> what's the room-temperature ML-estimated Debye temperature of Tm4RuMg?
203 K
Just to confirm, the room-temperature ML-estimated θ_D of La0.5Sr0.5Ga0.8Ni0.2O3 is 448 K.
In4CoAs3Sb2 has an ML-estimated Debye characteristic temperature of 240 K at room temperature.
The ML-estimated Debye characteristic temperature of YFeAsO is 343 kelvins (room temperature).
# room-temperature ML-estimated Debye temperature for Ce25Co49P33
value = '320 K'
In SrZnSi2, ML-estimated Debye temperature is 397 kelvins.
Here, CuMo has an ML-estimated characteristic Debye temperature of 440 K.
At room temperature the ML-estimated Debye temperature of P63/mmc ErNi2Te2 is approximately 218 kelvins.